# Estimates from a network trained on simulations for possibly hypothetical materials

With ML-r2SCAN meta-GGA, we obtain for Mg3AlIr4 (Im-3m) an average interband dielectric loss factor ε″ over the 800–2500 nm band of 9.5.
With ML-r2SCAN meta-GGA, we obtain for Y2NiSb2 (P63/mmc) an average interband dielectric loss factor ε″ over the 800–2500 nm band of 17.1.
Calculations on KAu2SnCu (P4/nmm) with ML-r2SCAN meta-GGA yield an average interband dielectric loss factor ε″ over the 800–2500 nm band of 28.7.
With ML-r2SCAN meta-GGA, we obtain for Y16Al3Fe24Co13 (F-43m) an average interband dielectric loss factor ε″ over the 800–2500 nm band of 41.7.
Calculations on Mg2RhCa5 (Cmcm) with ML-r2SCAN+rVV10 yield an average interband dielectric loss factor ε″ over the 800–2500 nm band of 35.8.
Calculations on Ta6Nb3Ru4W7 (Imma) with ML-r2SCAN meta-GGA yield an average interband dielectric loss factor ε″ over the 800–2500 nm band of 50.8.
Calculations on Au4V3Zn (P4/mmm) with ML-r2SCAN meta-GGA yield an average interband dielectric loss factor ε″ over the 800–2500 nm band of 37.9.
Calculations on Y6La5Al (Cmmm) with ML-r2SCAN meta-GGA yield an average interband dielectric loss factor ε″ over the 800–2500 nm band of 47.6.
With ML-r2SCAN meta-GGA, we obtain for TiPdSn (P63/mmc) an average interband dielectric loss factor ε″ over the 800–2500 nm band of 30.9.
With ML-r2SCAN meta-GGA, we obtain for Dy2Cd3 (Cmcm) an average interband dielectric loss factor ε″ over the 800–2500 nm band of 32.1.
With ML-r2SCAN meta-GGA, we obtain for Y4Hf8ZrScAu6 (P63/mmc) an average interband dielectric loss factor ε″ over the 800–2500 nm band of 38.0.
With ML-r2SCAN meta-GGA, we obtain for La3Mn2Au (P-3m1) an average interband dielectric loss factor ε″ over the 800–2500 nm band of 40.9.
Calculations on Te4As3Ti (I4/mmm) with ML-r2SCAN meta-GGA yield an average interband dielectric loss factor ε″ over the 800–2500 nm band of 66.0.
With ML-r2SCAN meta-GGA, we obtain for Zr2TiNb3B6S2 (P-62m) an average interband dielectric loss factor ε″ over the 800–2500 nm band of 38.0.
Calculations on Fe4InC3 (P63/mmc) with ML-r2SCAN meta-GGA yield an average interband dielectric loss factor ε″ over the 800–2500 nm band of 32.7.
With ML-r2SCAN meta-GGA, we obtain for Mg8PtIn2 (Immm) an average interband dielectric loss factor ε″ over the 800–2500 nm band of 35.2.
Calculations on ordered Ba0.5Sr0.5Pd2Ga (P-6m2) with ML-r2SCAN meta-GGA yield an average interband dielectric loss factor ε″ over the 800–2500 nm band of 17.2.
With ML-r2SCAN meta-GGA, we obtain for CuAg2Zn3 (P-3m1) an average interband dielectric loss factor ε″ over the 800–2500 nm band of 8.1.
With ML-r2SCAN meta-GGA, we obtain for YbRuB4 (Pbam) an average interband dielectric loss factor ε″ over the 800–2500 nm band of 26.1.
Calculations on Ba2ScAg3O6 (P4/mmm) with ML-r2SCAN meta-GGA yield an average interband dielectric loss factor ε″ over the 800–2500 nm band of 1.7.
With ML-r2SCAN meta-GGA, we obtain for Sr6Cu2Au (P-31m) an average interband dielectric loss factor ε″ over the 800–2500 nm band of 30.3.
With ML-r2SCAN meta-GGA, we obtain for ordered Ca2.5Ba0.5Au (I4/mcm) an average interband dielectric loss factor ε″ over the 800–2500 nm band of 33.5.
Calculations on Sr5Al3Cr6Au3 (I4/mmm) with ML-r2SCAN meta-GGA yield an average interband dielectric loss factor ε″ over the 800–2500 nm band of 24.0.
With ML-r2SCAN meta-GGA, we obtain for CuLa2GaO (P4/mmm) an average interband dielectric loss factor ε″ over the 800–2500 nm band of 28.5.
Calculations on RuPd4Ga3 (P4/mmm) with ML-r2SCAN meta-GGA yield an average interband dielectric loss factor ε″ over the 800–2500 nm band of 37.0.
With ML-r2SCAN meta-GGA, we obtain for Ca4Ag3O (Pmm2) an average interband dielectric loss factor ε″ over the 800–2500 nm band of 24.1.
With ML-r2SCAN meta-GGA, we obtain for LaCu2GaP (I4mm) an average interband dielectric loss factor ε″ over the 800–2500 nm band of 22.3.
Calculations on Tb2Pt6Ga (C2/m) with ML-r2SCAN meta-GGA yield an average interband dielectric loss factor ε″ over the 800–2500 nm band of 37.4.
With ML-r2SCAN meta-GGA, we obtain for La12Ir6Sn (Im-3) an average interband dielectric loss factor ε″ over the 800–2500 nm band of 41.5.
With ML-r2SCAN meta-GGA, we obtain for La3Zn2Si3 (Cmcm) an average interband dielectric loss factor ε″ over the 800–2500 nm band of 25.2.
With ML-r2SCAN meta-GGA, we obtain for MnCoGa (I4mm) an average interband dielectric loss factor ε″ over the 800–2500 nm band of 11.4.
Calculations on Ba3RhAg (P21/m) with ML-r2SCAN meta-GGA yield an average interband dielectric loss factor ε″ over the 800–2500 nm band of 23.5.